At the ML-r2SCAN meta-GGA level, TlPb2BiAsF5 (P3m1, trigonal) shows an effective hole mass of 0.73 m_0.
At the ML-r²SCAN with HSE06 band edges level, the C_P defect in ZnIn2Si2P8 (Pnma, orthorhombic) (remark: further charges may be stable) shows a (0/-) level relative to the valence band maximum of 0.09 eV.
According to ML-r²SCAN with HSE06 band edges, the Cu_Zn defect in Mg2Zn3SeS4 (I-4m2, tetragonal) (remark: further charges may be stable) has a (0/-) level relative to the valence band maximum of 1.57 eV.
At the ML-HSE06+SOC level, Al0.375Ga0.625As/Cd0.625Mg0.375Se, pseudomorphic on GaAs(001) (remark: this method failed a lab check) shows a valence band step from Cd0.625Mg0.375Se to Al0.375Ga0.625As of 0.83 eV.
At the ML-r2SCAN meta-GGA level, La4BS3 (R-3m, rhombohedral) shows a modulus of rigidity (G) of 41.2 GPa.
At the ML-HSE06 hybrid DFT level, the v_C defect in Si35C37 (P-4m2, tetragonal) (remark: further charges may be stable) shows a (0/-) level relative to the valence band maximum of 2.16 eV.
According to ML-r2SCAN meta-GGA, Pb6Sb6O17 (P21212) has an electron effective mass m* of 0.87 m_0.
At the ML-r²SCAN+D4 level, the Ba4PtS3(110) surface (Cmcm, orthorhombic) shows a surface energy σ of 0.58 J/m^2.
According to ML-r²SCAN+rVV10, orthorhombic Si2N2O(010) deposited on tetragonal Pb2ZrTiO6(110) [perovskite (100)] (remark: this method failed a lab check) has a work of interfacial separation of 2.62 J/m^2.
At the ML-HSEsol level, Zr2Ti3SnPb6O18 (P-1, triclinic) shows a predicted bandgap energy of 3.37 eV.
According to ML-r²SCAN+rVV10, amorphous Si0.76Mg0.24O0.721N0.693 (remark: a learned potential made the glass) has a dens. of 2.83 g cm⁻³.
At the ML-r²SCAN+rVV10 level, Pmn21 Cu2ZnSiS4(010) on P4/nmm PbClF(001), fit 2 (remark: this method failed a lab check) shows a work of interfacial separation of 0.34 J/m^2.
At the ML-r2SCAN meta-GGA level, TiRhZn2 (Pmmn, orthorhombic) shows a modulus of rigidity (G) of 57 GPa.
At the ML-r2SCAN meta-GGA level, the CaCoZn11(001) surface (C2/m, monoclinic) shows a r²SCAN adsorption energy of H of -0.27 eV.
According to ML-r2SCAN meta-GGA, amorphous Al0.44Hf0.39Si0.17O1.526N0.17 (remark: a learned potential made the glass) has a static dielectric constant of 12.0.
At the ML-r²SCAN+rVV10 level, amorphous Si48C52 at 2.342 g/cm³ (remark: a learned potential made the glass) shows a formation energy of 0.35 eV atom⁻¹.
At the ML-r²SCAN+rVV10 with HSE06 band edges level, the N_S defect in Nd5Y5S19 (R3, rhombohedral) (growth conditions most conducive to defect formation) (remark: further charges may be stable) shows a defect formation energy E^f for a mid-gap Fermi level of 2.96 eV.
According to ML-HSE06+D3, KRe8Zr8Se8Cl31 (P1, triclinic) has a predicted bandgap energy of 2.27 eV.
At the ML-r2SCAN meta-GGA level, HoRh3B2 (P6/mmm, hexagonal) shows a ρ(300 K) of 33.2 micro-ohm cm.
At the ML model of a dielectric-dependent hybrid+SOC level, Ca0.5Pb0.5SnO3/PbTiO3, pseudomorphic on SrTiO3(001) (remark: this method failed a lab check) shows a valence band step from PbTiO3 to Ca0.5Pb0.5SnO3 of -0.30 eV.
According to ML-r2SCAN meta-GGA, BaGa2AlGe (P4/nmm) has a Drude plasma frequency of 4.51 eV.
At the ML-r²SCAN+rVV10 with HSE06 band edges level, hexagonal MgTe(11-20) on top of hexagonal WS2(0001) shows a valence band step from WS2 to MgTe of -0.46 eV.
At the ML-r2SCAN meta-GGA level, CaAl2Ge2O8 (P-3) (at 300 K) shows an isotopically pure lattice thermal conductivity of 7.1 W m⁻¹ K⁻¹.
According to ML-r²SCAN with hybrid band edges, amorphous Al0.9Ca0.1O1.45 on monolayer WS2 (remark: a learned potential made the glass; this method failed a lab check) has a ΔEc (barrier for electrons) of 2.10 eV.